Within ML-r2SCAN+rVV10, I-4 Zr3Te(100) on R-3m PdCoO2(01-12) (remark: this method failed a lab check) is found to have a W_sep of 3.39 J m⁻².
Within ML-r2SCAN+rVV10, P63/mmc MnBi(10-10) on Cmcm LaRh(010) (remark: this method failed a lab check) is found to have a W_sep of 1.50 J m⁻².